Estimated by a model fitted to DFT

With surrogate r2SCAN+rVV10, we obtain for the B-terminated MoB₂(0001)/K(110) interface (remark: this method has passed no lab check, and failed one on pairs that react) a work of separation of 1.67 J/m².
Calculations on Pt₃Ge(101)/TmAu(110) with surrogate r2SCAN+rVV10 yield a work of separation of 3.52 J/m².
With surrogate r2SCAN+rVV10, we obtain for Pd(111)/AgInO₂(011̄2) (remark: this method failed a lab check: work of separation) a work of separation of 1.67 J/m².
Calculations on the CeO₂(110)/Ca(001) interface with surrogate r2SCAN+rVV10 (remark: this method failed a lab check: a work of adhesion's change between two substrates) yield a work of separation of 2.2 J/m².
With surrogate r2SCAN+rVV10, we obtain for hexagonal NbN(101̄0)/Ba₃MgNb₂O₉(101̄2) (remark: this method failed a lab check: work of separation) a work of separation of 1.29 J/m².
Calculations on the Y₂Si₂O₇(110)/Au(001) interface with surrogate r2SCAN+rVV10 (remark: this method failed a lab check: a work of adhesion's change between two substrates) yield a work of separation of 0.73 J/m².
Calculations on VP(101̄0)/La₂O₂Te(103) with surrogate r2SCAN+rVV10 (remark: this method failed a lab check: work of separation) yield a work of separation of 0.68 J/m².
Calculations on Pt(111)/LiTl(100) with surrogate r2SCAN+rVV10 yield a work of separation of 3.04 J/m².
Calculations on P4/mmm MnPd(001) on Fm-3m Cu(111) with surrogate r2SCAN+rVV10 yield a work of separation of 3.04 J/m².
Calculations on Cu(111)/RuTe₂(100) with surrogate r2SCAN+rVV10 (remark: this method failed a lab check: work of separation) yield a work of separation of 1.61 J/m².
With surrogate r2SCAN+rVV10, we obtain for P-62m TaN(11-20) on P4/mmm CoPt(001) a work of separation of 3.46 J/m².
With surrogate r2SCAN+rVV10, we obtain for NiAl(110)/cubic C(110) (remark: this method failed a lab check: work of separation) a work of separation of 3.88 J/m².